Zr3SN2 (Immm), S and N on each other's sites, charge: 0 by ML-r2SCAN meta-GGA -> energy to exchange two nearby atoms 2.78 eV
Cu6Ir2Ag (P-3m1), Ir and Ag on each other's sites, charge: 0 by ML-r2SCAN meta-GGA -> energy to exchange two nearby atoms -0.14 eV
SnSb2 (Pa-3), Sb and Sn on each other's sites, charge: 0 by ML-r2SCAN meta-GGA -> energy to exchange two nearby atoms 0.32 eV
Nb5GaSb2 (I4/mcm), Ga and Sb on each other's sites, charge: 0 by ML-r2SCAN meta-GGA -> energy to exchange two nearby atoms 0.80 eV
V2Ru3Ba (P4/mmm), interchange of one V atom and one Ba atom, charge: 0 by ML-r2SCAN meta-GGA -> energy to exchange two nearby atoms 3.49 eV
Ge4SeO3 (Pnma), Se and Ge on each other's sites, charge: 0 by ML-r²SCAN+rVV10 -> energy to exchange two nearby atoms 3.45 eV
Sm2VO5 (C2/c), interchange of one V atom and one Sm atom, charge: 0 by ML-r²SCAN+U -> energy to exchange two nearby atoms 2.99 eV
Cs4PbBr6 (tetracesium lead hexabromide) (R-3c), interchange of one Cs atom and one Pb atom, charge: 0 by ML-r²SCAN+rVV10 -> energy to exchange two nearby atoms 0.94 eV
LaPr2AlN4 (Ima2), interchange of one La atom and one Al atom, charge: 0 by ML-r2SCAN meta-GGA -> energy to exchange two nearby atoms 2.35 eV
CaYAuIn (P4mm), interchange of one Y atom and one Au atom, charge: 0 by ML-r2SCAN meta-GGA -> energy to exchange two nearby atoms 2.05 eV
Au2TeSi (P2_1/m), interchange of one Te atom and one Si atom, charge: 0 by ML-r2SCAN meta-GGA -> energy to exchange two nearby atoms 1.40 eV
La6HfGa12 (R-3), interchange of one Hf atom and one La atom, charge: 0 by ML-r2SCAN meta-GGA -> energy to exchange two nearby atoms 1.07 eV
ScCuOS (P4/nmm), interchange of one Cu atom and one Sc atom, charge: 0 by ML-r2SCAN meta-GGA -> energy to exchange two nearby atoms 3.92 eV
BaAg4In4 (P4_2/nmc), interchange of one Ba atom and one Ag atom, charge: 0 by ML-r2SCAN meta-GGA -> energy to exchange two nearby atoms 1.95 eV
Sc5Ti6Mn3CuPt (P4/nmm), interchange of one Cu atom and one Pt atom, charge: 0 by ML-r2SCAN meta-GGA -> energy to exchange two nearby atoms -0.13 eV
MgAs (Pm-3m), As and Mg on each other's sites, charge: 0 by ML-r2SCAN meta-GGA -> energy to exchange two nearby atoms 1.74 eV
BaCuSn (Pnma), interchange of one Cu atom and one Ba atom, charge: 0 by ML-r2SCAN meta-GGA -> energy to exchange two nearby atoms 2.60 eV
ordered Sr1.5Ca0.5NiO3 (P-1), interchange of one Ca atom and one Ni atom, charge: 0 by ML-r2SCAN meta-GGA -> energy to exchange two nearby atoms 1.72 eV
CoH6C4N15 (P-1), interchange of one Co atom and one H atom, charge: 0 by ML-r2SCAN meta-GGA -> energy to exchange two nearby atoms 1.70 eV
MgZr2FeIr5Rh2 (Immm), interchange of one Zr atom and one Mg atom, charge: 0 by ML-r2SCAN meta-GGA -> energy to exchange two nearby atoms -0.02 eV
Fe7GaAl4 (P-3m1), interchange of one Ga atom and one Al atom, charge: 0 by ML-r2SCAN meta-GGA -> energy to exchange two nearby atoms -0.11 eV
Ti9S2 (Pbam), interchange of one S atom and one Ti atom, charge: 0 by ML-r2SCAN meta-GGA -> energy to exchange two nearby atoms 2.18 eV
Ba8RhPd5 (I-4), interchange of one Pd atom and one Rh atom, charge: 0 by ML-r2SCAN meta-GGA -> energy to exchange two nearby atoms -0.08 eV
MgCd2In2Bi6Te9 (R-3m), interchange of one In atom and one Cd atom, charge: 0 by ML-r²SCAN+rVV10 -> energy to exchange two nearby atoms 0.05 eV
La2W2O9 (P-1), La and W on each other's sites, charge: 0 by ML-r2SCAN meta-GGA -> energy to exchange two nearby atoms 4.51 eV
Al34Cu2Pt8Au7 (P4/mmm), interchange of one Au atom and one Pt atom, charge: 0 by ML-r2SCAN meta-GGA -> energy to exchange two nearby atoms -0.04 eV
SrTa2O6 (strontium metatantalate) (Cm), interchange of one Ta atom and one Sr atom, charge: 0 by ML-r2SCAN meta-GGA -> energy to exchange two nearby atoms 4.05 eV
Y6Co2Zn (Immm), Co and Y on each other's sites, charge: 0 by ML-r2SCAN meta-GGA -> energy to exchange two nearby atoms 2.95 eV
ScNb6Co2 (Immm), interchange of one Sc atom and one Nb atom, charge: 0 by ML-r2SCAN meta-GGA -> energy to exchange two nearby atoms -0.07 eV
Ni2Ge (dinickel germanide) (P-6), interchange of one Ge atom and one Ni atom, charge: 0 by ML-r2SCAN meta-GGA -> energy to exchange two nearby atoms 2.09 eV
Hf6VGa2 (P-62m), interchange of one V atom and one Ga atom, charge: 0 by ML-r2SCAN meta-GGA -> energy to exchange two nearby atoms 0.85 eV
Hf3Fe20B6 (Fm-3m), interchange of one Fe atom and one Hf atom, charge: 0 by ML-r2SCAN meta-GGA -> energy to exchange two nearby atoms 0.77 eV